Properties predicted by machine learning for possibly hypothetical materials

compound	space group	method	shear modulus [GPa]
orthorhombic Ir5PrP2	Immm	ML-r2SCAN meta-GGA	102
Na2Li4Ca15N12	Pba2	ML-r²SCAN+rVV10	38
tetragonal Ti2Li2K3F11	P42/mnm	ML-r²SCAN+U+rVV10	26
triclinic Ta8MnZnSiPd	P1	ML-r2SCAN meta-GGA	95
monoclinic Al3GaSb2S2	C2	ML-r²SCAN+rVV10	26
triclinic C40H32N2O4	P-1	ML-r²SCAN+rVV10	6
orthorhombic Hf7Sb2As2	Imm2	ML-r2SCAN meta-GGA	61
tetragonal Pb2PtCuAlTi16	I4mm	ML-r2SCAN meta-GGA	52
orthorhombic RhPdAgO4	Imma	ML-r2SCAN meta-GGA	35
Rb2CaSiO4	Pca21	ML-r2SCAN meta-GGA	21
Sc15CrC8	P3m1	ML-r2SCAN meta-GGA	38
tetragonal Rh7Li4Ge6	P4/mmm	ML-r2SCAN meta-GGA	59
orthorhombic MoZr3N6	Pmn21	ML-r2SCAN meta-GGA	89
cubic Cd2CsFrS3	Pa-3	ML-r²SCAN+rVV10	11
cubic Ni2Zr4N	Fd-3m	ML-r2SCAN meta-GGA	75
tetragonal Ni9VGe2	P4/mmm	ML-r2SCAN meta-GGA	101